Compound, Symmetry, Method, Remark, Result
Ir(111) on a ZrN(110) substrate, -, ML-r2SCAN+rVV10, this method failed a lab check, work of separation 4.14 J m⁻²
"melt-quenched amorphous Hf–La–Ta–O–N (26 at.% Hf, 5.8 at.% La, 4.3 at.% Ta, 48.5 at.% O and 15.3 at.% N)", -, ML-r2SCAN meta-GGA, a learned potential made the glass, total dielectric constant (electronic + ionic) 22.8
Ag(100) (Fm-3m) contact to Cu3NbS4(100) (P-43m), -, ML-r2SCAN+rVV10 with HSE06 band edges, this method failed a lab check, electron barrier height 0.74 eV
CrBON, Pmc21, ML-r2SCAN meta-GGA, -, high-frequency dielectric constant ε_∞ 8.2